| formula | space group | system | method | surface energy σ [J/m2] |
|---|---|---|---|---|
| Y3GaO | Pm-3m | (100) face | ML-r2SCAN meta-GGA | 1.01 |